Estimated by a model fitted to DFT

According to ML-estimated r2SCAN, Ge atom at an interstitial site [+2] in In2O3 [Ia-3] (bixbyite) has a migration barrier of 1.18 eV.

According to ML-estimated r2SCAN, vacancy-mediated Cu_C (V_C partner) with charge +2 in SiC [P63mc] (4H) has a migration barrier of 4.01 eV.

According to surrogate r2SCAN, Y(i) carrying total charge +3 in Si3N4 (β-phase) has a migration barrier of 0.26 eV.

At the surrogate HSE06 level, the +2 state of interstitial Ba atoms in TiO2 [P42/mnm] (rutile) shows a hopping barrier for long-range diffusion of 1.71 eV.

At the ML-r2SCAN level, interstitial Br atoms [-1] in zinc-blende ZnTe shows an energy barrier for diffusion (excluding formation) of 0.94 eV.

At the ML-HSE06 level, the +1 state of Sc(i) in Al2O3 (θ-phase) shows a migration enthalpy of 1.14 eV.

At the estimated HSE06 level, La migration by the interstitial mechanism in ZnSe [F-43m] (zinc-blende, charge +3) shows an activation energy for migration of 1.31 eV.

According to ML-DFT (r2SCAN), interstitial vanadium diffusion in bixbyite Sc2O3 [Ia-3] (q = +1) has a migration barrier of 1.83 eV.